Source of all values: a machine-learned model estimating the named method's output, not calculations or measurements. Some random noise has been added.

Estimated trap binding energy (last interstitial only, all species neutral, positive if trapped) for interstitial Hf attached to a single MgV defect in Si (Fd-3m) (ML-HSE06): 3.0 eV.
Using ML-HSE06, we find that the binding energy of the added interstitial for a vacancy whose nearest neighbours include one Sn in Si with a single Li interstitial attached (remark: all defects neutral) is about 1.2 eV.
Note on Ru on the Si sublattice immediately neighbouring a single C interstitial in silicon: binding energy (energy released when two neutral defects form a neutral pair) with ML-HSE06 is 1.7 eV.
Our ML-HSE06 estimate of the complex binding energy (sum of the two neutral formation energies minus that of the neutral pair) for a pair of adjacent defects in Ge comprising the Ti_i defect and substitutional Fe is 2.1 eV.
Q: What is the ML-HSE06 total binding energy (energy released on assembling the neutral cluster from isolated neutral defects) for a vacancy with two In and one B on neighbouring lattice sites in Si? A: 4.16 eV.
The pair dissociation energy (energy needed to split the neutral pair into isolated neutral defects) that ML-HSE06 assigns to N on the Si sublattice as a nearest neighbour of Ag at an interstitial site in SiGe, ordered as zinc blende (the real alloy is random) is 0.93 eV.
As for SiGe with Pd on the Si sublattice sitting right next to an interstitial Ru atom, the pair stabilization energy (energy saved by combining two neutral defects into a neutral complex) with ML-HSE06 comes out at 2.3 eV.
System: Cl on the Si sublattice and the Re_Si substitutional defect side by side in Si (Fd-3m) (remark: all defects neutral); functional: ML-HSE06; defect-defect binding energy: 1.99 eV.
Using ML-HSE06, we find that the capture energy (drop in energy on adding one neutral interstitial to the neutral cluster) for the defect in Si (Fd-3m) made by adding one Nb atom in an interstitial position to the dopant-decorated vacancy CV is 4.03 eV.
Evaluating the pair binding energy (neutral charge states, negative if unbound) for the Nb interstitial and a single Ni atom replacing Ge on neighbouring sites in SiGe, ordered as zinc blende (the real alloy is random) with ML-HSE06 gives 1.9 eV.
For reference, the ML-HSE06 binding energy (neutral pair relative to its separate neutral parts, positive if bound) for a defect pair in SiGe (F-43m) with the Be-on-Ge substitution next to Cu on the Si sublattice is 0.5 eV.
[ML-HSE06] The pair binding energy (neutral charge states, negative if unbound) for SiGe with interstitial C sitting right next to the Au-on-Ge substitution is 1.3 eV.
For an interstitial H atom added to the vacancy-centred In3V cluster in Ge, the sequential binding energy (energy with which the preformed neutral cluster holds one further neutral interstitial) expected from ML-HSE06 is 1.8 eV.
If ML-HSE06 is used for Mg at a site normally held by Ge paired with one Ca atom in place of a host Si atom at nearest-neighbour distance in SiGe (F-43m) (remark: all defects neutral), the resulting binding energy is 2.3 eV.
